Within ML-r2SCAN+rVV10 with HSE06 band edges, AlGa3N4(010) [Cm] [wurtzite (11-20)] on Cu2O(111) [Pn-3m] is found to have an Ev(film) - Ev(substrate) of -0.98 eV.

Within ML-r2SCAN+rVV10, amorphous Sn96Fe4 oxide (remark: a learned potential made the glass) is found to have a ΔEf of -1.73 eV per atom.

amorphous Mo47W33Ni20 oxide was studied in ML-r2SCAN+rVV10 (remark: a learned potential made the glass), where its ΔEf equals -2.18 eV per atom.

the CuSe homobilayer was studied in ML-r2SCAN+rVV10 (remark: this method failed a lab check), where its W_sep equals 0.374 J/m2.

Within ML-r2SCAN, Zr3Ga3Ge2Ir3Pt5 (space group P42/mnm) is found to have a predicted bandgap energy of 0.00 eV.

Within ML-r2SCAN, the (011) surface of orthorhombic TaWSi (space group Pnma) is found to have an E_vac − EF of 4.38 eV.

Within ML-G0W0 with spin-orbit coupling, rhombohedral TlSnCl3 (space group R3c) is found to have a predicted bandgap energy of 4.75 eV.

Within ML-r2SCAN, YO(CuO4) (space group C2/m) is found to have a conduction-band effective mass of 2.07 m0.

Si(111) covered by PtGe2 was studied in ML-r2SCAN with HSE06 band edges (remark: this method failed a lab check), where its Ec − EF at the interface equals 0.75 eV.

The (001) surface of triclinic V6GaAl2 (space group P-1) was studied in ML-r2SCAN, where its surface energy σ equals 2.06 J/m2.

Within ML-r2SCAN with HSE06 band edges, Si(111) covered by NiGa (remark: this method failed a lab check) is found to have an Ec − EF at the interface of 0.56 eV.

Within ML-r2SCAN, tetragonal Ba3HgF8 (space group I4mm) is found to have a predicted bandgap energy of 3.62 eV.

Within ML-HSE06, Mn on Si's site in SrGa2Si2O8 (space group C2/c) (remark: further charges may be stable) is found to have a trap level Et − Ev (+1/0) of 1.50 eV.

monolayer SnSe2 on HfTe2 was studied in ML-r2SCAN+rVV10 with HSE06 band edges (remark: this method failed a lab check), where its Ec − EF at the interface equals 0.21 eV.

Ba2Mg34Ga25Si4Rh3 (space group P-4m2) was studied in ML-r2SCAN, where its Drude plasma frequency equals 3.16 eV.

Within ML-r2SCAN, orthorhombic TiV2Ga2Ge (space group Cmcm) is found to have a B0 of 131 GPa.